In place of calculations or measurements, all entries below give a machine-learned model's estimate of what the named method would yield. Some random noise has been added.

For a system consisting of sulfur on the nitrogen site complexed with phosphorus on the aluminum site in wurtzite aluminum nitride, the ML-predicted HSE06 pairing energy (neutral pair from neutral constituents, energy released on pairing) is about 0.35 eV.
With ML-predicted r2SCAN, the minimum segregation energy (interface minus semiconductor interior, at the most favourable site) for Se on a host lattice site at the buried interface of Ir2Si (Co2Si type)-covered SiGe(110) (remark: an idealized interface) is about -1.94 eV.
The ML-predicted r2SCAN value of the work of separation for Sb(0001) bonded to B-ended ScB2(11-21) (aluminium diboride structure) with 1.1e15 F atoms per square centimetre in between (remark: not checked against measurements) is about 0.0 J m⁻².
Modelling the complex formed by a S interstitial defect and a Nb atom occupying a Ge lattice site (S(i)–Nb(Ge)) in α-quartz germanium oxide with ML-predicted HSE06, one finds that the binding energy (positive if they attract) (between neutral defects) is about 3.8 eV.
Next is the Ti(Y)-Co(Y) complex in cubic Y2O3, where ML-predicted HSE06 puts the pairing energy (neutral pair from neutral constituents, positive means attraction) at 0.90 eV.
Going by ML-predicted r2SCAN, the interface segregation energy (lowest-energy interface site minus semiconductor bulk site) for the CoSi2/SiGe(110) interface with interstitial Au (remark: an idealized interface) should be -1.3 eV.
